# Approximate values from a learned model for real and hypothetical materials

Crystal; Functional; Remark; Estimated band gap including tail states [eV]
amorphous SiTaOxNy (Si:Ta = 90:10, O:N = 78:22); ML-HSE06; a learned potential made the glass; 3.69
amorphous Al0.46Si0.39Y0.15O1.695; ML-r2SCAN; a learned potential made the glass; 4.52
amorphous SrSiOxNy (Sr:Si = 51:49, O:N = 61:39); ML-r2SCAN; a learned potential made the glass; 2.67
amorphous Sr0.48Al0.29Si0.15Ti0.08O1.375; ML-r2SCAN; a learned potential made the glass; 3.77